Machine-learning estimates, not calculations

{"formula": "monoclinic HfO2", "case": "complex formed by Lu replacing Hf and a N interstitial defect", "xc": "ML-predicted DFT-HSE06", "E_bind (neutral defects, energy released on pairing) [eV]": 2.58}
{"formula": "diamond cubic Si", "case": "complex formed by substitutional Ga and substitutional Se", "xc": "surrogate DFT-HSE06", "E_bind ((Ga_Si–Se_Si)^1+ formed from Ga_Si^1- + Se_Si^2+, energy released on pairing) [eV]": 1.41}
{"formula": "theta-Al2O3", "case": "complex formed by a Mn interstitial defect and a Mn interstitial defect", "xc": "surrogate DFT-HSE06", "E_bind ((Mn_i–Mn_i)^4+ formed from Mn_i^2+ + Mn_i^2+, energy released on pairing) [eV]": -1.23}
{"formula": "zinc-blende SiC", "case": "complex formed by Ga replacing C and Sb replacing C", "xc": "ML-estimated DFT-HSE06", "E_bind ((Ga_C–Sb_C)^0 formed from Ga_C^1- + Sb_C^1+, energy released on pairing) [eV]": 0.31}
{"formula": "zinc-blende SiGe", "sg": "F-43m", "case": "N on Ge's site next to Ru on Si's site, an ordered alloy", "xc": "estimated DFT-HSE06", "E_bind ((N_Ge–Ru_Si)^0 formed from N_Ge^0 + Ru_Si^0, energy released on pairing) [eV]": 1.23}